amorphous Na0.52Si0.33B0.15O0.458N0.458 by ML-r2SCAN meta-GGA (remark: a learned potential made the glass) => DC dielectric constant 7.32
amorphous B57Te43 oxide by ML-r2SCAN meta-GGA (remark: a learned potential made the glass) => DC dielectric constant 11.1